All results below come from a machine-learned surrogate that estimates what the named method would give; none is a calculation or measurement. Some random noise has been added.

In ML-HSE06, the binding energy (positive if they attract) (between neutral defects) associated with a F–Zn defect pair (F(Si)–Zn(i)) in zinc-blende SiGe (atomically ordered alloy) is 3.1 eV.
ML-HSE06 predicts the total binding energy (fully separated minus clustered, neutral charge states throughout) for a single Sb2N2V defect in Si-I to be 8.1 eV.
In ML-HSE06, the capture energy (drop in energy on adding one neutral interstitial to the neutral cluster) associated with an extra W atom between lattice sites bound to the Sb4V complex in silicon is 1.3 eV.
ML-HSE06 | a bromine substitutional on silicon complexed with a vanadium substitutional on silicon in zinc-blende Si0.5Ge0.5 (F-43m, #216, an ordered alloy) | binding energy (positive if they attract) (between neutral defects) | 0.9 eV
With ML-HSE06, the cluster binding energy (isolated neutral vacancy and dopants minus the neutral cluster) for a vacancy with two As and one In on neighbouring lattice sites in diamond cubic silicon (Fd-3m, no. 227) is 5.3 eV.
Note on a pair made of an interstitial F atom and an interstitial Ru atom in zincblende SiGe (an ordered alloy): E_bind for neutral defects (energy cost of separating the pair) with ML-HSE06 is 1.1 eV.
In this work, the binding energy (positive if they attract) (between neutral defects) for a Na–Al defect pair (Naᵢ–Alᵢ) in diamond-cubic germanium at the ML-HSE06 level is 1.15 eV.
This section concerns the Nb interstitial trapped by a vacancy whose nearest neighbours include two Ga in diamond-cubic germanium (Fd-3m) (remark: all defects neutral), whose interstitial-to-cluster binding energy in ML-HSE06 is 2.63 eV.
Next is Sb on Ge's site next to Y on Ge's site in zinc-blende SiGe (F-43m, an ordered alloy), where ML-HSE06 puts the binding energy Eb (energy released on pairing) for neutral defects at 1.3 eV.
As for substitutional silver next to sodium at an interstitial site (Ag_{Si}–Na_{i}) in elemental silicon, the binding energy of the complex (neutral defects, positive if bound) with ML-HSE06 comes out at 1.6 eV.
Based on ML-HSE06, the binding energy Eb (positive means attraction) for neutral defects for the Al–Pd complex (Al_Si–Pd_i) in silicon-I is estimated at 1.49 eV.
The table lists the ML-HSE06 E_bind (neutral pair from neutral constituents, positive = bound) for Mg on Ge's site next to W on Ge's site in zinc-blende SiGe (F-43m, an ordered alloy) as 0.7 eV.
